Machine-learning estimates, not calculations

compound, theory, remark, work of separation [J/m²]
Fm-3m Al(100)/Pnma BiF₃(101) junction, ML-r2SCAN+rVV10, this method failed a lab check: work of separation, 1.07
Pm-3m Sc3InN(100) on F-43m HfPdSn(100), ML-r2SCAN+rVV10, this method failed a lab check: work of separation, 2.71
I4₁md NbP(001)/Im-3m V(100) junction, ML-r2SCAN+rVV10, -, 4.64
I4/mmm In(001)/Fm-3m PaN(100) junction, ML-r2SCAN+rVV10, -, 1.51
Pm-3m Cu₃Au(100)/P6₃mc GaN(11-20) junction, ML-r2SCAN+rVV10, this method failed a lab check: work of separation, 2.08
I4/mmm WSi2(001) on Fm-3m PtIn2(111), ML-r2SCAN+rVV10, -, 1.8
Ti(0001)–PdCoO₂(01−12) (delafossite type) interface, ML-r2SCAN+rVV10, "this method has passed no lab check, and failed one on pairs that react", 4.93
C2/m TiO(20-1) on F-43m CdSe(100), ML-r2SCAN+rVV10, this method failed a lab check: work of separation, 1.47